Estimates, from a fitted model

Table. ML-estimated thermal conductivity [W m⁻¹ K⁻¹].
NbAsSe4 1.48
Se0.2Te0.8O3 11.1
P4/mmm SiNiAg2 37.4
Mg4Rh7As5.82P0.18 7.4
Pmmn As0.15Li1.85BaGe 1.23
K3AlSe3 0.89
Cs6InSb3 0.454
NiCl 13.1
V0.05Ta1.95PdS6 12.8
ScNiP 6.8
Fm-3m SiZn2 12.2
LiY0.1Lu0.9F4 4.04
ZnRb2GeSe4 0.82
CrGeTe2.91Se0.09 1.53
As2HgNa4 1.52
R-3 CrGeS3 3.59